Surrogate-model predictions

tetragonal MgF2(100)/cubic Rb2S(110) junction | estimated r2SCAN+rVV10 | interface separation energy 0.5 J/m2
orthorhombic VB(010)/orthorhombic LaOS(201) junction | estimated r2SCAN+rVV10 (remark: this method failed a lab check: work of separation) | interface separation energy 2.4 J/m2
TiSi2(001) [Cmcm]/γ′-Cu3Al(100) junction | estimated r2SCAN+rVV10 | interface separation energy 2.7 J/m2
tetragonal Nb5Ge3(110)/cubic Cs2PbCl6(110) junction | estimated r2SCAN+rVV10 (remark: this method failed a lab check: work of separation) | interface separation energy 2.3 J/m2
SiC(110) [F-43m]/half-Heusler ZrCoBi(110) junction | estimated r2SCAN+rVV10 | interface separation energy 3.1 J/m2
C15 ZrW2(110)/α-CdP2(100) junction | estimated r2SCAN+rVV10 (remark: this method failed a lab check: work of separation) | interface separation energy 2.6 J/m2
trigonal Ni2In3(10-10)/tetragonal BaTe3(100) junction | estimated r2SCAN+rVV10 (remark: this method failed a lab check: work of separation) | interface separation energy 1.4 J/m2
hexagonal PtSn(10-10)/tetragonal Zr3Te(110) junction | estimated r2SCAN+rVV10 | interface separation energy 3.7 J/m2
monoclinic Pt6Si5(001)/rhombohedral CaSnF6(01-12) junction | estimated r2SCAN+rVV10 (remark: this method failed a lab check: work of separation) | interface separation energy 0.6 J/m2
β-Ta2N(11-2-1)/zircon-type CaCrO4(101) junction | estimated r2SCAN+rVV10 (remark: this method failed a lab check: work of separation) | interface separation energy 2.6 J/m2
fcc Cu(100)/SnSe(100) [Pnma] junction | estimated r2SCAN+rVV10 (remark: this method failed a lab check: work of separation) | interface separation energy 1.2 J/m2
tetragonal Zr2Si(001)/cubic PbTe(100) junction | estimated r2SCAN+rVV10 (remark: this method failed a lab check: work of separation) | interface separation energy 2.3 J/m2